Rough figures, taken from calculations and perturbed at random

Calculations on a W–O defect pair (W(Hf)–Oᵢ) in monoclinic HfO₂ (P2₁/c) with approximate HSE06 (remark: W_Hf–O_i(-2) is lower with its parts further apart) yield a binding energy of the complex for (W(Hf)-Oᵢ)′′ formed from W(Hf)× + Oᵢ′′ (isolated defects minus complex) of 0.13 eV. With approximate HSE06, we obtain for an Al–Ca defect pair (Al(Ga)–Ca(Ga)) in monoclinic Ga₂O₃ a binding energy of the complex for neutral pair from neutral constituents (isolated defects minus complex) of 0.02 eV.